Estimates, from a fitted model

For each compound: ML-estimated rigidity [gigapascals]; ML-estimated formation enthalpy [eV/atom]; ML-estimated modulus of compression [GPa]; ML-estimated atomic volume Ω [Å³]; ML-estimated thermal conductivity [W/m·K]
Ga3Al2(CO4)3 (Ia-3d): 64 -2.19 118 10.4 3.61
niobium germanide (Nb₃.₂Ge₀.₈): 78 -0.26 178 17.4 13.3
barium nickel tin antimonide (Ba₀.₉₂Ni₄Sn₀.₈₄Sb₁₁.₁₆): 42.0 -0.29 78 23 11.3
barium samarium aluminum oxide (BaSm₂Al₂O₇): 99 -3.63 157 12.2 3.16
Cu2SiGe: 53 -0.02 113 14.5 47.4
GaGeMo (Cmcm): 100 -0.20 150 15.2 10.8
B₆In: 104 0.06 158 9.3 36.3
TbZrSn intermetallic: 40.1 -0.70 76 26 9.7
titanium aluminum gallium nitride (Ti₃AlGaN): 102 -1.02 161 13.8 10.0
Mg2Ge0.44Si0.11Sn0.44Bi0.01: 39.1 -0.31 48.5 23 2.89
EuBr3: 11.0 -2.03 23.8 30 1.14
tantalum niobium indium oxide (TaNbIn₂O₈) (P4₂/mnm, No. 136): 78 -2.59 188 12.0 4.89
Ni₀.₉₈Mg₀.₀₁Ca₀.₀₀₉Sr₀.₀₀₁SiO₃ (R-3c, No. 167): 89 -2.40 167 9.9 6.7
ZrGd intermetallic: 28.7 -0.10 54 28 12.1
B₄N: 210 -0.45 213 7.2 95
TaGa2: 75 -0.21 130 17.0 13.6
lanthanum neodymium oxide (LaNdO₃): 59 -3.74 132 16.0 2.18
Si₀.₉₂₉C₀.₀₇₁O₁.₉₇₂H₀.₀₁₆: 42.9 -2.99 52 12.9 3.90
iron(III) sulfide (Fe₂S₃): 37.9 -0.54 62 15.9 5.1
Mg2Ge0.4704Si0.0196Sn0.5Bi0.01: 38.5 -0.32 47.9 24 3.31
aluminum hydride (AlH₂): 15.8 0.00 22.4 11.4 13.2
Al₀.₈Co₆.₃₂Cr₀.₀₁₇₆W₀.₈₆₂₄ intermetallic (Pm-3m, No. 221): 100 -0.09 206 11.6 21.8
Co₅Cd₃ intermetallic: 42.8 0.12 115 14.5 24.7
Eu0.893Ca0.057Fe4Sb12: 53 -0.21 87 23 1.74